Estimates, from a fitted model

For each compound: ML-estimated band gap [eV]; ML-estimated bulk modulus K [gigapascals]; ML-estimated thermal conductivity [W m⁻¹ K⁻¹]; ML-estimated enthalpy of formation ΔH_f [eV per atom]; ML-estimated static dielectric constant
Li6Be3Ge3As8 | 1.00 46.5 4.15 -0.41 13.9
AgCl2LaO3Zn2 | 3.14 72 1.48 -2.06 14.4
Al2F9Na2O4ReSr2 | 2.66 71 1.64 -3.26 8.0
Sr2Mn0.8Cu0.2Ge2O7 | 3.20 86 2.09 -2.50 9.6
Fe0.94V0.06PS | 0.09 141 13.9 -0.57 29.5
Ge3K2Se8Zn | 2.31 20.7 0.81 -0.71 9.2
Nb2O6Zr | 0.77 200 2.90 -3.09 33.8
SrSe0.9S0.1 | 3.75 47.7 4.72 -2.34 9.7